Surrogate-model predictions

According to surrogate HSE06, interstitial vanadium diffusion in 4H-SiC [P6_3mc] (neutral charge state) has a migration barrier of 2.96 eV.